{"formula": "zinc aluminum telluride", "sg": "I-4, no. 82", "xc": "ML-DFT (r2SCAN)", "ε(0)": 9.7}
{"formula": "Be15CrO16", "sg": "Cm, no. 8", "xc": "ML-DFT (r2SCAN)", "mh [m₀]": 20.0}